Output of a DFT surrogate for possibly hypothetical materials (not calculations).

ML-r2SCAN shifted to the HSE06 gap predicts that Fr3K2NaH10 in P-1 has a RI (long-wavelength limit) of 1.66. ML-r2SCAN gives Y3GaMg12 in P4/mmm a reflectance (λ = 650 nm) of 63.5 %.